Estimated by a model fitted to DFT

## P-3m1 Mg3Sb2(0001) on Pnma YCuS2(001)
ML-predicted r2SCAN+rVV10 results
W_sep: 0.7 J/m²

## Pmmn TaNi3(010) on P4/mmm TiAl(101)
ML-predicted r2SCAN+rVV10 results
W_sep: 4.6 J/m²

## TlSbTe2 (0001) [R-3m]/Y3TaO7 (110) [C2221] interface
ML-predicted r2SCAN+rVV10 results
W_sep: 0.33 J/m²

## Ce(001) on HfO2(100) (polar orthorhombic hafnia structure)
ML-predicted r2SCAN+rVV10 results
remark: this method failed a lab check: a work of adhesion's change between two substrates
W_sep: 1.92 J/m²

## CaMg2As2 (0001) [P-3m1]/ZnTiO3 (0001) [R-3] interface
ML-predicted r2SCAN+rVV10 results
W_sep: 1.48 J/m²

## ZnGeP2 (110) [I-42d]/Na2O (110) [Fm-3m] interface
ML-predicted r2SCAN+rVV10 results
W_sep: 1.55 J/m²

## NiAl (110)–rhombohedral trifluoride-structured AlF3 (01−12) interface
ML-predicted r2SCAN+rVV10 results
remark: this method failed a lab check: a work of adhesion's change between two substrates
W_sep: 0.39 J/m²

## TiAl3 (101) [I4/mmm]/Co2MnSi (111) [Fm-3m] interface
ML-predicted r2SCAN+rVV10 results
W_sep: 4.59 J/m²

## ZrSi2 (021) [Cmcm]/Li2Te (111) [Fm-3m] interface
ML-predicted r2SCAN+rVV10 results
remark: this method failed a lab check: work of separation
W_sep: 0.46 J/m²

## YGe (001) [Cmcm]/TaN (10-11) [P-62m] interface
ML-predicted r2SCAN+rVV10 results
W_sep: 2.2 J/m²

## Pd4S (110) [P-421c]/NbAu2 (10-10) [P6/mmm] interface
ML-predicted r2SCAN+rVV10 results
W_sep: 5.17 J/m²

## TiIr3 (111) [Pm-3m]/MgAu (100) [Pm-3m] interface
ML-predicted r2SCAN+rVV10 results
W_sep: 3.18 J/m²

## ZrRu (110) [Pm-3m]/Sr2Nb2O7 (010) [Cmc21] interface
ML-predicted r2SCAN+rVV10 results
remark: this method failed a lab check: work of separation
W_sep: 2.03 J/m²

## Cu (100) [Fm-3m]/GaN (100) [F-43m] interface
ML-predicted r2SCAN+rVV10 results
remark: this method failed a lab check: work of separation
W_sep: 3.42 J/m²

## V8N (110) [P42/mnm]/CdZnTe2 (112) [P-4m2] [zincblende (110)] interface
ML-predicted r2SCAN+rVV10 results
remark: this method failed a lab check: work of separation
W_sep: 2.3 J/m²

## Fm-3m SrO(100) on Pnnm OsP2(101)
ML-predicted r2SCAN+rVV10 results
W_sep: 0.96 J/m²

## F-43m BAs(111)B on R3m InSe(0001)
ML-predicted r2SCAN+rVV10 results
W_sep: 0.34 J/m²

## TiAl(101) on ReB2(11−20) (rhenium diboride structure)
ML-predicted r2SCAN+rVV10 results
remark: this method has passed no lab check, and failed one on pairs that react
W_sep: 4.85 J/m²

## TaS2 (0001) [P63/mmc]/Sr2TiO4 (001) [I4/mmm] interface
ML-predicted r2SCAN+rVV10 results
remark: this method failed a lab check: work of separation
W_sep: 0.62 J/m²

## Tl(0001) on MgTiO3(10−14) (ilmenite structure)
ML-predicted r2SCAN+rVV10 results
remark: this method failed a lab check: a work of adhesion's change between two substrates
W_sep: 0.51 J/m²

## Nb6C5 (11-1) [C2/m]/W2B (211) [I4/mcm] interface
ML-predicted r2SCAN+rVV10 results
W_sep: 3.99 J/m²

## Zr5Si3 (0001) [P63/mcm]/Ta2C (0001) [P-3m1] interface
ML-predicted r2SCAN+rVV10 results
W_sep: 4.49 J/m²

## Hf5Ge3 (0001) [P63/mcm]/GaAs (111)B [F-43m] interface
ML-predicted r2SCAN+rVV10 results
remark: this method failed a lab check: work of separation
W_sep: 2.81 J/m²

## I4/m Hf5Te4(100) on Cmcm Ta3N5(001)
ML-predicted r2SCAN+rVV10 results
remark: this method failed a lab check: work of separation
W_sep: 1.35 J/m²

## ZrSi2 (010) [Cmcm]/LaMg (100) [Pm-3m] interface
ML-predicted r2SCAN+rVV10 results
W_sep: 3.03 J/m²

## La (001)–γ-LiAlO2-structured LiAlO2 (100) interface
ML-predicted r2SCAN+rVV10 results
remark: this method failed a lab check: a work of adhesion's change between two substrates
W_sep: 0.46 J/m²

## YH2 (111) [Fm-3m]/Al (111) [Fm-3m] interface
ML-predicted r2SCAN+rVV10 results
W_sep: 1.53 J/m²

## P63/mmc Ti2AlN(10-10) on Amm2 BaTiO3(100)
ML-predicted r2SCAN+rVV10 results
remark: this method failed a lab check: work of separation
W_sep: 1.68 J/m²

## Fe3Si (111) [Fm-3m]/CsPbF3 (100) [Pm-3m] interface
ML-predicted r2SCAN+rVV10 results
remark: this method failed a lab check: work of separation
W_sep: 1.56 J/m²

## ZrB12 (110) [Fm-3m]/AlInAs2 (100) [P-4m2] [zincblende (110)] interface
ML-predicted r2SCAN+rVV10 results
remark: this method failed a lab check: work of separation
W_sep: 2 J/m²

## Zr (10-11) [P63/mmc]/YNi2 (111) [Fd-3m] interface
ML-predicted r2SCAN+rVV10 results
W_sep: 3.36 J/m²

## TiC (100) [Fm-3m]/AlSb (110) [F-43m] interface
ML-predicted r2SCAN+rVV10 results
remark: this method failed a lab check: work of separation
W_sep: 1.09 J/m²